Be15Cu4Te14Se4 in P3m1, (01-12) surface, from the bulk band edges
functional: ML-hybrid DFT (HSE06)
ionization potential: 5.0 eV

Mn2W3 in I4/mmm, (110) surface
functional: ML-DFT (r2SCAN)
work function: 4.8 eV

calcium chromium tantalum oxide Ca2CrTa2O8 in P-1
functional: ML-r2SCAN+U and HSE06
electronic permittivity: 3.8

GaN/a-Ba0.9Al0.1O1.05 interface
functional: ML-r2SCAN with hybrid band edges
remark: a learned potential made the glass; this method failed a lab check
electron barrier: 0.9 eV